Estimates, from a fitted model

ML-estimated incompressibility [GPa]:
NiMnNd2O6: 170
silver bismuth oxide (AgBiO₂): 63
praseodymium aluminum bromide (Pr₃AlBr₇): 22.2
PbCl₁.₄F₀.₆: 41.1
tetragonal ZrSiCu [P4/nmm]: 139
Sr7Ag3 [P63mc]: 20.0
H₃As: 5.8
lutetium yttrium oxide (Lu₂YO₂): 103
strontium lutetium zinc oxide (SrLu₂ZnO₅): 142
InRu4Sb12: 99
Mg₃S₅Pb₂: 57
Mo2FeRhSn2: 162
Ba₃Ga₂Si₄O₁₄: 88
terbium gadolinium oxide (TbGdO₃): 146
gallium copper oxide (Ga₂CuO₄): 181
Zn₀.₂₅Ni₀.₇₅Al₁.₉₉₁₇Cr₀.₀₀₆₇Fe₀.₀₀₁₆O₄: 221
Co₄Ni₆Ge₅O₂₀: 190
samarium hydride (SmH₃): 78
Ta₂NSn: 204
Ba₃Fe₄Si₂O₁₁: 101
yttrium iron silicide (YFe₄Si₁₂): 153
Ni₀.₅₁₃Mn₂.₄₆₂O₃.₆Te₀.₄: 131
Ga₈W₃ intermetallic: 144
iridium bromide (IrBr): 36.9